Approximate values from a learned model for known or invented materials (not first-principles results).

ML-HSE06+SOC predicts that Zn0.4375Cd0.5625Se/Zn0.1875Cd0.8125Se on InP(001) (remark: this method failed a lab check) has a valence band offset (Zn0.4375Cd0.5625Se relative to Zn0.1875Cd0.8125Se) of -0.05 eV.

ML-r2SCAN meta-GGA gives CaNiGe3 (space group P2/m) a plasma energy ħω_p of 4.27 eV.

ML-r2SCAN with HSE06 band edges predicts that a carbon atom occupying an arsenic lattice site (CAs) in AgAl3As2Se2 (space group P-4m2, #115) (remark: further charges may be stable) has an acceptor ionization energy (0/-1) of 0.12 eV.

ML-r2SCAN+rVV10 gives B4H9N7 (space group P21/m) an electron band mass of 1.42 mₑ.

ML-HSE06 hybrid DFT predicts that interstitial O in InGaO3 (space group P63/mmc) (remark: further charges may be stable) has a (+1/0) defect level above the top of the valence band of 1.04 eV.

ML-r2SCAN+U gives CaCu3Sn4O12 (space group Im-3, #204) an electron band mass of 6.6 mₑ.

ML-HSE06+SOC gives the In0.25Al0.0625Ga0.6875As/In0.4375Al0.5Ga0.0625As0.25Sb0.75 heterojunction, (001) orientation, at the in-plane lattice constant of GaSb (remark: this method failed a lab check) a conduction band offset (In0.4375Al0.5Ga0.0625As0.25Sb0.75 relative to In0.25Al0.0625Ga0.6875As) of 0.91 eV.

ML-r2SCAN meta-GGA gives CaMnHf2P4 (space group P63/mmc) a predicted electronic band gap of 0.00 eV.

ML-r2SCAN meta-GGA gives LaNbPS (space group R3m, #160) a plasma energy ħω_p of 3.46 eV.

ML-r2SCAN+rVV10 gives a-C68La32 (2.344 g/cc) (remark: a learned potential made the glass) an energy of formation from the elements of -0.17 eV per atom.

ML-r2SCAN+rVV10 with HSE06 band edges gives the Ru (10-11)–ML WSi2N4 interface (remark: this method failed a lab check) an n-type SBH of 0.61 eV.

ML-r2SCAN with HSE06 band edges gives the AlGaAs2 (001)/Hf5Ge3 interface (remark: this method failed a lab check) an n-type SBH of 0.85 eV.

ML-r2SCAN+rVV10 predicts that RaMnS2 (space group Cmcm, #63) (temp. 300 K) has a lattice thermal conductivity without isotope scattering of 2.36 W/m·K.

ML-r2SCAN+rVV10 predicts that a-Al2O3-SiO2-Y2O3 (36.1 mol% Al2O3 and 2.8 mol% Y2O3, balance SiO2) (remark: a learned potential made the glass) has a Young's modulus E of 98 GPa.

ML-r2SCAN on a learned potential's paths gives Cu migration by the interstitial mechanism in Cu2HfTe3 (space group C2/m) (charge: 2, path: the easiest) a migration barrier of 0.41 eV.

ML-r2SCAN with HSE06 band edges gives the ZnO (000-1)/Ti3Cu4 interface (remark: this method failed a lab check) an n-type SBH of 0.05 eV.

ML-r2SCAN meta-GGA gives Sb in Pd at 900 K a GB segregation free energy of -0.33 eV.

ML-r2SCAN+rVV10 gives amorphous Si54Nb34Ca12 oxynitride with 36% N (remark: a learned potential made the glass) an energy of formation from the elements of -2.27 eV per atom.

ML-r2SCAN+D4 gives a (10-10)-oriented surface of tungsten(IV) sulfide (space group P6_3/mmc, #194) a VBM depth below vacuum of 5.30 eV.

ML-GGA-PBEsol gives Cs3In4Bi4 (space group C2/m, #12) an electrical resistivity at 300 K of 181 μΩ-cm.

ML-RPBE gives a (101)-oriented surface of V3Ni (space group Cmcm, #63) a DFT-RPBE CO adsorption energy of -2.33 eV.

ML-r2SCAN+U predicts that Cu2TiO4 (space group I4_1/a, #88) has a B_0 of 199 GPa.

ML-HSE06+SOC predicts that the In0.1875Al0.25Ga0.5625As/In0.25Al0.75As0.625Sb0.375 heterojunction, (001) orientation, at the in-plane lattice constant of InP (remark: this method failed a lab check) has a valence band offset (In0.1875Al0.25Ga0.5625As relative to In0.25Al0.75As0.625Sb0.375) of -0.10 eV.

ML-r2SCAN+rVV10 with HSE06 band edges predicts that N on S's site in HfP2S6 (space group Fdd2) (in the growth that favours it most) (remark: further charges may be stable) has a formation energy (E_F = E_g/2) of 1.43 eV.